Estimated by a model fitted to DFT

formula & symmetry & case & functional & remark & result \\
\hline
monoclinic ZrO2 & - & Sr at a site normally held by Zr immediately neighbouring a vacancy on the Zr sublattice & ML-HSE06 & shallow levels aren't counted & -2/-4 charge-state transition energy above the VBM 2.2 eV \\
baddeleyite-type HfO2 & - & nearest-neighbor pair of a F_i interstitial and Re replacing a Hf atom & ML-HSE06 & - & complex binding energy, Re_Hf(+2) + F_i(-1) → Re_Hf–F_i(+1) 0.64 eV \\
zinc-blende ZnS & - & nearest-neighbour configuration of a single Al atom replacing Zn and one Sc atom in place of a host Zn atom & ML-HSE06 & shallow levels aren't counted & ε(+1/0) above the valence band maximum 2.72 eV \\
crystalline InGaZnO4, with Ga and Zn ordered in rows & - & nearest-neighbor pair of a Co_i interstitial and a Ti_In substitution & ML-estimated HSE06 & - & binding energy (Fermi level at mid-gap) -0.65 eV \\
cubic Y2O3 & Ia-3 & extra Li atom between lattice sites as a nearest neighbour of interstitial Co & estimated HSE06 & shallow levels aren't counted & ε(+1/0) above the valence band maximum 4.75 eV \\
α-Al2O3 & - & Be at an Al site next to Si at an Al site & estimated HSE06 & - & binding energy associated with Be_Al(0) + Si_Al(+1) → Be_Al–Si_Al(+1) 0.24 eV \\
beta-SiC & - & one P atom in place of a host Si atom in the first coordination shell of an empty C lattice site & ML-estimated HSE06 & - & energy lowering upon pairing, P_Si(+1) + v_C(+2) → P_Si–v_C(+3) -0.74 eV \\
Si & - & interstitial potassium atom neighboring vanadium on a lattice site & ML-HSE06 & - & binding energy (positive if they attract) (Fermi level at mid-gap) 0.29 eV \\
wurtzite ZnO & P63mc & 1NN complex of one Zn atom in place of a host O atom with the V_O defect & estimated HSE06 & shallow levels aren't counted & distance of the +2/+1 level below the conduction band 0.72 eV \\
HfZrO4 & Pc & interstitial Cr in the first coordination shell of substitutional C on the Hf site, an ordered alloy & ML-estimated HSE06 & - & binding energy of the complex formed via C_Hf(0) + Cr_i(+3) → C_Hf–Cr_i(+3) 2.23 eV \\
beta-Ga2O3 & C2/m & H at an interstitial site adjacent to a single P atom replacing O & surrogate HSE06 & - & complex binding energy for total charge 0 0.98 eV \\
wurtzite GaN & P63mc & nearest-neighbor pair of a C_i interstitial and a vacant N site & surrogate HSE06 & - & E_B (neutral) 2.8 eV \\
diamond (C) & - & extra, interstitial oxygen atom beside substitutional magnesium on the carbon sublattice & ML-estimated HSE06 & - & Fermi-level-dependent binding energy at mid-gap 3.45 eV \\
wurtzite AlN & - & nearest-neighbor pair of an extra, interstitial hydrogen atom and an extra, interstitial cobalt atom & ML-HSE06 & - & binding energy at E_F = mid-gap 0.2 eV \\
Cu2O & Pn-3m & interstitial Ag atom in the +1 charge state, cuprite & ML-predicted HSE06 & - & long-range migration barrier 0.28 eV \\
HfSiO4 & - & interstitial I atom, q = -1, zircon-type & ML-r2SCAN & - & rate-limiting migration barrier 0.29 eV \\